Au2O3 (Pbcn), (021) surface, from the bulk band edges; ML-r²SCAN; VBM depth below vacuum 7.01 eV
Sr3SO5 (I4/mcm, No. 140), (112)-oriented surface, from the bulk band edges; ML-r²SCAN; VBM depth below vacuum 2.96 eV
SrNiV2O7 (P-1, No. 2), (101)-oriented surface, from the bulk band edges; ML-HSE06; VBM depth below vacuum 8.06 eV
Nd2Ti4Cd6BiS17 (P1, No. 1), (011)-oriented surface, from the bulk band edges; ML-HSE06 (remark: 4f levels left out); VBM depth below vacuum 5.33 eV
Sc4Al4O11 (P1, No. 1), (100)-oriented surface, from the bulk band edges; ML-r²SCAN; VBM depth below vacuum 3.61 eV
VClF2 (C2/m), (11-1) surface, from the bulk band edges; ML-HSE06; VBM depth below vacuum 7.96 eV
chalcopyrite magnesium germanium diarsenide, (110)-oriented surface, from the bulk band edges; ML-HSE06; VBM depth below vacuum 5.32 eV
Rb3PO4 (Pnma), (100) surface, from the bulk band edges; ML-r²SCAN; VBM depth below vacuum 4.77 eV